Estimates for ideal, clean interfaces

{"compound": "Ti₂GaN(101̄0) [P6₃/mmc]/InAs(110) [F4̄3m] junction", "method": "ML-estimated r2SCAN+rVV10", "remark": "this method failed a lab check: work of separation", "work of separation [J/m²]": 1.02}
{"compound": "Ni₂In₃(0001) [P3̄m1]/Sm(0001) [P6₃/mmc] junction", "method": "ML-estimated r2SCAN+rVV10", "work of separation [J/m²]": 2.49}
{"compound": "Pt(111) [Fm3̄m]/TlBiS₂(101̄4) [R3̄m] junction", "method": "ML-estimated r2SCAN+rVV10", "remark": "this method failed a lab check: work of separation", "work of separation [J/m²]": 1.87}
{"compound": "Cr₅B₃(001) [I4/mcm]/ZnSiAs₂(100) [I4̄2d] junction", "method": "ML-estimated r2SCAN+rVV10", "remark": "this method failed a lab check: work of separation", "work of separation [J/m²]": 3.15}
{"compound": "Cu(111) [Fm3̄m]/SrMg₂As₂(0001) [P3̄m1] junction", "method": "ML-estimated r2SCAN+rVV10", "remark": "this method failed a lab check: work of separation", "work of separation [J/m²]": 1.41}
{"compound": "Pb(111) coating on TaSi₂(101̄1)", "method": "ML-estimated r2SCAN+rVV10", "remark": "this method has passed no lab check, and failed one on pairs that react", "work of separation [J/m²]": 1.48}
{"compound": "Nb₂Se₃(101̄) [P2₁/m]/BaNiF₆(101̄0) [R3̄m] junction", "method": "ML-estimated r2SCAN+rVV10", "remark": "this method failed a lab check: work of separation", "work of separation [J/m²]": 0.65}
{"compound": "NiAs(101̄0) [P6₃/mmc]/MnS(100) [Fm3̄m] junction", "method": "ML-estimated r2SCAN+rVV10", "remark": "this method failed a lab check: work of separation", "work of separation [J/m²]": 0.69}
{"compound": "Ca₂Ga₂O₅(010) [Ima2]/Si₂N₂O(110) [Cmc2₁] junction", "method": "ML-estimated r2SCAN+rVV10", "work of separation [J/m²]": 2.29}
{"compound": "Li₃N(101̄0) [P6/mmm]/Gd₃NbO₇(010) [Cmcm] junction", "method": "ML-estimated r2SCAN+rVV10", "work of separation [J/m²]": 1.44}
{"compound": "LaMg₃(111) [Fm3̄m]/GaN(101̄0) [P6₃mc] junction", "method": "ML-estimated r2SCAN+rVV10", "remark": "this method failed a lab check: work of separation", "work of separation [J/m²]": 2.45}
{"compound": "Y₂C(101̄4) [R3̄m]/Ba₄As₂O(001) [I4/mmm] junction", "method": "ML-estimated r2SCAN+rVV10", "remark": "this method failed a lab check: work of separation", "work of separation [J/m²]": 0.77}